Estimates, from a fitted model

Columns: ML-estimated bulk modulus [GPa]; ML-estimated formation enthalpy [eV/atom]
RbAl(SiO3)2 [C2/c, No. 15] 72, -3.14
Sc2NiH2Se2O10 76, -1.84
Ce0.0769Y0.3669Ca0.0408Cd0.5154 56, -0.39
AlSi2HS6 20.3, -0.87
Hg(HO)2 28.6, -0.75
Si0.8Co5.688Ni0.632W0.88 [Pm-3m, No. 221] 231, -0.16
NdAlTe3 39.4, -1.16
CsI5Pb2 10.5, -0.89
Cd3N 70, 0.21
Er2Sb5F21 29.4, -2.92
TiCO4 55, -2.33
Mn0.8Hf0.2192Zr0.0548Al0.926 121, -0.36
CdO6Pt2Zn 186, -1.03
LaHoBi3 58, -0.90
ZrAs2O7 74, -2.16
TbZrTiNb 77, -0.05